Neural-network predictions for known or invented materials (not first-principles results):

1. YPS4 (space group P-1), substitutional Te on the Y site: ML-r2SCAN+rVV10 with HSE06 band edges (remark: further charges may be stable) (0/-) charge transition level above the VBM 1.8 eV